Machine-learning estimates for possibly hypothetical materials (not first-principles results):

Compound; Theory; Remark; Estimated gap without tail states [eV]
amorphous Sb31Te3Se66; ML-HSE06; a learned potential made the glass; 1.44